Estimates for ideal, clean interfaces

When hexagonal Zn(0001)/tetragonal La₂O₂Te(101) is calculated with estimated r²SCAN+rVV10 (remark: this method failed a lab check: work of separation), the ideal work of separation is 0.69 J/m^2. When monoclinic Nb₆C₅(11-1)/hexagonal ZnO(10-10) is calculated with estimated r²SCAN+rVV10 (remark: this method failed a lab check: work of separation), the ideal work of separation is 2.9 J/m^2.